# Surrogate-model predictions for real and hypothetical materials

MgCd₂S₃ (Imm2), niobium dopant on a magnesium site (Nb_Mg), in the growth limit that most favours this defect
functional: ML-r²SCAN with HSE06 band edges
remark: further charges may be stable
defect formation energy ΔHD,q (q = -1, EF = EV): 5.20 eV

PbTcO₄Br (C2/m), molybdenum dopant on a technetium site (Mo_Tc), in the growth limit that most favours this defect
functional: ML-r²SCAN with HSE06 band edges
remark: further charges may be stable
defect formation energy ΔHD,q (q = -1, EF = EV): 2.47 eV

In₃AlP₄ (P4̄3m), hydrogen at an interstitial site (Hᵢ), in the growth limit that most favours this defect
functional: ML-r²SCAN with HSE06 band edges
remark: further charges may be stable
defect formation energy ΔHD,q (q = -1, EF = EV): 3.37 eV

Dy₉Sc₃In₂₀S₄₈ (I4₁), tin dopant on an indium site (Sn_In), in the growth limit that most favours this defect
functional: ML-r²SCAN with HSE06 band edges
remark: further charges may be stable
defect formation energy ΔHD,q (q = -1, EF = EV): 2.34 eV

SrEr₂Si₂O₈ (C2/c), hydrogen at an interstitial site (Hᵢ), in the growth limit that most favours this defect
functional: ML-r²SCAN with HSE06 band edges
remark: further charges may be stable
defect formation energy ΔHD,q (q = -1, EF = EV): 6.41 eV

podlesnoite (BaCa₂(CO₃)₂F₂), chlorine dopant on an oxygen site (Cl_O), in the growth limit that most favours this defect
functional: ML-r²SCAN with HSE06 band edges
remark: further charges may be stable
defect formation energy ΔHD,q (q = -1, EF = EV): 6.67 eV

Cu₂CdGeTe₂Se₂ (Fmm2), antimony dopant on a germanium site (Sb_Ge), in the growth limit that most favours this defect
functional: ML-r²SCAN+rVV10 with HSE06 band edges
remark: further charges may be stable
defect formation energy ΔHD,q (q = -1, EF = EV): 1.87 eV

SrBi₂O₄ (C2/c), oxygen self-interstitial (Oᵢ), in the growth limit that most favours this defect
functional: ML-r²SCAN with HSE06 band edges
remark: further charges may be stable
defect formation energy ΔHD,q (q = -1, EF = EV): 3.60 eV

NaNdS₂ (R3̄m), sodium-on-neodymium antisite defect (Na_Nd), in the growth limit that most favours this defect
functional: ML-r²SCAN with HSE06 band edges
remark: further charges may be stable
defect formation energy ΔHD,q (q = -1, EF = EV): 2.57 eV

Sc₇Ti₁₆TcO₄₁ (Amm2), fluorine dopant on an oxygen site (F_O), in the growth limit that most favours this defect
functional: ML-r²SCAN with HSE06 band edges
remark: further charges may be stable
defect formation energy ΔHD,q (q = -1, EF = EV): 3.30 eV

TeS₂ (tellurium disulfide) (R3̄m), strontium dopant on a tellurium site (Sr_Te), in the growth limit that most favours this defect
functional: ML-r²SCAN+rVV10 with HSE06 band edges
remark: further charges may be stable
defect formation energy ΔHD,q (q = -1, EF = EV): 2.00 eV

Ag₂BeSiSe₄ (I4̄), lithium dopant on a beryllium site (Li_Be), in the growth limit that most favours this defect
functional: ML-r²SCAN with HSE06 band edges
remark: further charges may be stable
defect formation energy ΔHD,q (q = -1, EF = EV): 1.02 eV